Task: estimate the ML-r2SCAN result for a neutral vacant S site in Tl3Sc2US6 [C2/m] (μ_S at the S-rich limit).
Answer: E$_f$ 4.04 eV

Q: What does ML-r2SCAN give for a neutral Sc vacancy in ScHO [Pnma] (Sc-rich)?
A: The E$_f$ is 7.72 eV.

Task: estimate the ML-r²SCAN+rVV10 result for a neutral vacancy on the selenium sublattice (V$_\text{Se}$) in monoclinic Cs$_3$YSc$_2$Se$_6$ [C2/m] (Se-rich).
Answer: E$_f$ 4.65 eV

Task: estimate the ML-r²SCAN+rVV10 result for a neutral S vacancy in La8PTe4S3 [R-3m] (S-rich).
Answer: E$_f$ 5.52 eV

Task: estimate the ML-r²SCAN+rVV10 result for a neutral Se vacancy in Sn2Se3 [P21/c] (Se-rich).
Answer: E$_f$ 1.21 eV

Q: What does ML-r2SCAN give for a neutral Ge vacancy in Cr2Ge2O [P63/mmc] (Ge-rich)?
A: The E$_f$ is 0.85 eV.

Q: What does ML-r2SCAN give for a neutral vacancy on the nitrogen sublattice (V$_\text{N}$) in hexagonal Ge$_2$WN$_4$ [P6$_3$/mmc] (N-rich)?
A: The E$_f$ is 2.85 eV.

Q: What does ML-r2SCAN give for a neutral vacancy on the copper sublattice (V$_\text{Cu}$) in orthorhombic distrontium copper trioxide (Sr$_2$CuO$_3$) [Immm] (Cu-rich)?
A: The E$_f$ is 1.80 eV.

Q: What does ML-r2SCAN give for a neutral vacancy on the barium sublattice (V$_\text{Ba}$) in orthorhombic BaMg$_7$Zn$_5$ [Imm2] (Ba-rich)?
A: The E$_f$ is 2.41 eV.

Task: estimate the ML-r2SCAN result for a neutral vacancy on the oxygen sublattice (V$_\text{O}$) in rhombohedral Na$_6$RhO$_{12}$ [R$\bar{3}$] (O-rich).
Answer: E$_f$ -0.14 eV

Task: estimate the ML-r²SCAN+rVV10 result for a neutral vacancy on the selenium sublattice (V$_\text{Se}$) in rhombohedral Sr$_2$TeSe [R$\bar{3}$m] (Se-rich).
Answer: E$_f$ 5.29 eV

Task: estimate the ML-r2SCAN result for a neutral vacancy on the titanium sublattice (V$_\text{Ti}$) in hexagonal TiPdP [P$\bar{6}$2m] (Ti-rich).
Answer: E$_f$ 1.90 eV

Q: What does ML-r2SCAN give for a neutral vacancy on the phosphorus sublattice (V$_\text{P}$) in hexagonal MoRuP [P$\bar{6}$2m] (P-rich)?
A: The E$_f$ is 3.43 eV.

Q: What does ML-r²SCAN+U give for a neutral vacancy on the oxygen sublattice (V$_\text{O}$) in tetragonal BaCaNb$_4$O$_{12}$ [P4/mmm] (O-rich)?
A: The E$_f$ is 3.74 eV.

Task: estimate the ML-r2SCAN result for a neutral vacancy on the oxygen sublattice (V$_\text{O}$) in orthorhombic niobyl phosphate (NbPO$_5$) [Pnma] (O-rich).
Answer: E$_f$ 4.43 eV

Task: estimate the ML-r2SCAN result for a neutral Mg vacancy in Mg2MnAsS2 [Pnma] (Mg-rich).
Answer: E$_f$ 2.83 eV